Approximate values: calculated results with some random noise added.

For the Al0.625Ga0.375As0.0625Sb0.9375/GaSb heterojunction grown on GaSb(001), we find the approximate HSE06 with spin–orbit coupling valence band offset ΔE_v (positive if lower in GaSb) to be about -0.33 eV.
With approximate dielectric-dependent hybrid with spin–orbit coupling, the valence band offset ΔE_v (positive if lower in CaZrO3) for KTa0.25Sb0.75O3/CaZrO3 on KTa0.25Sb0.75O3(001) is about -0.4 eV.
Going by approximate HSE06 with spin–orbit coupling, the valence band offset ΔE_v (positive if lower in Zn0.25Cd0.75S0.25Se0.75) for the Hg0.0625Zn0.9375Se0.8125Te0.1875/Zn0.25Cd0.75S0.25Se0.75 heterojunction grown on InP(110) should be 0.28 eV.
Property: valence band offset ΔE_v (positive if lower in In0.8125Al0.1875As0.4375P0.5625); system: the GaAs1−xSbx (x = 0.5625)/In0.8125Al0.1875As0.4375P0.5625 heterojunction grown on InAs0.4375P0.5625(110); approximate HSE06 with spin–orbit coupling value: about 0.63 eV.
Q: What is the approximate HSE06 with spin–orbit coupling valence band offset ΔE_v (positive if lower in In0.125Ga0.875Sb) for AlAs0.125Sb0.875/In0.125Ga0.875Sb on GaSb(001)? A: about -0.6 eV.
Note on the GaN/AlxGa1−xN (x = 0.125) heterojunction grown on GaN(10−10) (remark: this method failed a lab check: barrier for holes): valence band offset ΔE_v (positive if lower in Al0.125Ga0.875N) with approximate HSE06 with spin–orbit coupling is about 0.12 eV.
Within the approximate HSE06 with spin–orbit coupling approximation, the valence band offset ΔE_v (positive if lower in ZnSe0.8125Te0.1875) for the GaAs/ZnSe1−xTex (x = 0.1875) heterojunction grown on GaAs(110) takes the value 0.65 eV.
In the case of the InAs/AlxGa1−xSb (x = 0.5625) heterojunction grown on GaSb(001), the valence band offset ΔE_v (positive if lower in Al0.5625Ga0.4375Sb) from approximate HSE06 with spin–orbit coupling is -0.33 eV.
